{"formula": "non-crystalline Te-W-As-Se (15 at.% W, 12 at.% As and 4 at.% Se, balance Te)", "xc": "ML-r²SCAN+rVV10", "remark": "a learned potential made the glass", "mass density ρ_m [g/cm³]": 6.03}
{"formula": "amorphous Hf64Ti17Fe13Zr6 oxide", "xc": "ML-r²SCAN+rVV10", "remark": "a learned potential made the glass", "mass density ρ_m [g/cm³]": 7.96}